Surrogate-model predictions

Fm-3m ScSb(100) on R-3m TlBiS2(0001) by ML-r2SCAN+rVV10 (remark: this method failed a lab check: work of separation) → separation work 0.4 J/m2
Zr2Si(001)/Co2FeAl(100) by ML-r2SCAN+rVV10 → separation work 5.2 J/m2
RbLaS2(10-11)/Sb2Te3(0001) by ML-r2SCAN+rVV10 → separation work 0.3 J/m2
P6/mmm SrPd5(11-21) on C2/m MgV2O6(001) by ML-r2SCAN+rVV10 (remark: this method failed a lab check: work of separation) → separation work 1.2 J/m2
Co2AlSi2(01-11)/Bi2Ti4O11(201) by ML-r2SCAN+rVV10 (remark: this method failed a lab check: work of separation) → separation work 1.4 J/m2
LaMg(111)/cubic ZnS(110) by ML-r2SCAN+rVV10 (remark: this method failed a lab check: work of separation) → separation work 1.5 J/m2
Pnma LaYO3(100) on I4/mcm RbN3(112) by ML-r2SCAN+rVV10 → separation work 0.9 J/m2
YSi(111)/Al4C3(0001) by ML-r2SCAN+rVV10 (remark: this method failed a lab check: work of separation) → separation work 1.1 J/m2